Estimated by a model fitted to DFT

estimated r²SCAN+rVV10 predicts that Mg(0001)/HfSi(111) (remark: this method has passed no lab check, and failed one on pairs that react) has a work of separation W_sep of 1.86 J m⁻².